According to ML-r²SCAN, the (120) surface of monoclinic Al1 Bi4 Cu4 Ga1 (P21/m) has a surface formation energy of 0.43 J/m².

According to ML-r2SCAN+rVV10, the (001) surface of monoclinic H6 Tl1 V1 (C2/c) has a surface formation energy of 0.24 J/m².

At the ML-r²SCAN level, the (011) surface of CaPt2Si (Pnma) shows a surface formation energy of 1.13 J/m².

At the ML-r²SCAN level, the (10-11) surface of rhombohedral Co5 Ga4 Ir1 (R-3m) shows a surface formation energy of 1.88 J/m².